At the ML-r²SCAN+U level, Ge2O3 (#12) shows an effective mass of a hole (m*h) of 1.47 m_e. According to ML-r2SCAN, Na2La2B2SeO10 (P21/c) has an effective mass of a hole (m*h) of 11.9 m_e. At the ML-r2SCAN level, Cs4KF5 (I4/m) shows an effective mass of a hole (m*h) of 3.00 m_e. At the ML-r²SCAN+rVV10 level, CaZn12Cd3O16 (#14) shows an effective mass of a hole (m*h) of 2.13 m_e. At the ML-r2SCAN level, Ba2(BO3)Cl (#26) shows an effective mass of a hole (m*h) of 3.5 m_e. At the ML-r²SCAN+rVV10 level, RbZnAg2SbCl8 (#119) shows an effective mass of a hole (m*h) of 1.53 m_e. At the ML-r2SCAN level, LiGaGe (#216) shows an effective mass of a hole (m*h) of 0.182 m_e. According to ML-r2SCAN, CsSbTeO6 (#74) has an effective mass of a hole (m*h) of 2.79 m_e. At the ML-r2SCAN level, Gd3AlSe2SO3 (#5) shows an effective mass of a hole (m*h) of 0.92 m_e. At the ML-r²SCAN+rVV10 level, Ge8H8I2 (#14) shows an effective mass of a hole (m*h) of 0.82 m_e. According to ML-r²SCAN+U+rVV10, Cs2NaMoCl6 (#225) has an effective mass of a hole (m*h) of 2.92 m_e. At the ML-r²SCAN+rVV10 level, Tm2GeTe4 (#91) shows an effective mass of a hole (m*h) of 0.80 m_e.